formula; symmetry; system; theory; remark; result
MnNi₂Pt; I-4m2; -; ML-r2SCAN; -; mean acoustic wave velocity 2.98 km/s
C₇H₆N₄S₃; P2₁; -; ML-r2SCAN + SOC; -; conduction band spin-splitting energy 0.0 meV
Ba10Ag2Ir3Rh; I4/mcm; -; ML-r2SCAN; -; predicted fundamental gap including spin–orbit effects 0.00 eV
GeRuSiO₆; P2₁/c; -; ML-r2SCAN shifted to the HSE06 gap; -; ideal PCE at 0.5 μm absorber thickness (direct transitions only) 14.5 %
InTe(110)/LiF(100) contact; -; -; ML-r2SCAN+rVV10 with HSE06 band edges; this method failed a lab check; Schottky barrier Φ_p 5.22 eV
SrRu2Ga2C; P4/mmm; -; ML-r2SCAN; -; density of states at the Fermi energy 0.226 per eV per atom
MgPd14Al; P4/mmm; -; ML-r2SCAN; -; CIE 1976 lightness 85.0
Ca2Si; Pnma; Ni on Ca's site; ML-r2SCAN with HSE06 band edges; further charges may be stable; (0/−1) acceptor level below the conduction band 0.48 eV